Estimates, from a fitted model

For each compound: ML-estimated energy gap [electron volts]; ML-estimated incompressibility [GPa]; ML-estimated Debye temperature [K]; ML-estimated formation enthalpy [eV/atom]; ML-estimated melting point T_m [K]
CsPr0.9Bi0.1ZnTe3, 1.57, 19, 145, -1.2, 1300
Tl$_2$ZnGeTe$_4$, 0.74, 23, 138, -0.32, 920
Fe2Hf4O11, 2.46, 180, 443, -3.1, 2200
Al$_{0.19}$Ga$_{0.81}$As, 1.66, 75, 345, -0.46, 1400
NdYSe2O, 2.04, 80, 267, -2.8, 1800
Ho$_3$CdI$_{17}$, 2.34, 13, 106, -1.0, 740
ZnSiAg$_2$Se$_4$, 2.36, 55, 204, -0.48, 1100
BaAg2SiSe4, 1.79, 42, 178, -0.9, 1200
Ga$_2$Sn$_{0.98}$Si$_{0.02}$GeS$_6$, 2.16, 30, 242, -0.65, 1000
Ni(CP)$_2$, 0.97, 75, 422, 0.24, 940
CsNb3Se2O12, 3.48, 56, 321, -2.2, 1200
orthorhombic Cs$_{0.85}$DyTl$_{0.15}$ZnS$_3$ (Cmcm), 2.96, 34, 217, -1.7, 1500
Al$_4$GeSe$_7$, 2.90, 32, 248, -0.9, 1300
cubic MgSc$_2$S$_{3.9}$Se$_{0.1}$ (Fd-3m), 2.91, 79, 369, -2.0, 1800
Sn$_{0.28}$Te$_{0.4}$Pb$_{0.6}$Se$_{0.72}$, 0.25, 39, 163, -0.43, 1000
InN$_3$SrZn$_2$, 1.48, 110, 409, -0.38, 1500
ScP$_{0.95}$As$_{0.05}$O$_4$, 6.83, 170, 703, -3.2, 1800
ZrAsH$_9$C$_3$OF$_4$, 4.51, 12, 244, -1.1, 410
Cs$_3$Sb$_{1.73}$Bi$_{0.27}$Cl$_9$, 2.86, 14, 150, -1.6, 890
orthorhombic RbBiGeO$_4$ (P2$_1$2$_1$2$_1$), 3.50, 38, 260, -1.8, 1100
Ga$_{1.7}$Cu$_{0.1}$S$_{2.9}$, 2.66, 46, 302, -0.9, 1300
Rb0.3Cs0.7Li3Se2 (P-3m1), 3.38, 25, 251, -1.4, 1200
Cd2In2Se5, 1.75, 40, 175, -0.64, 1100
Rb$_3$InAs$_2$, 0.90, 18, 152, -0.54, 950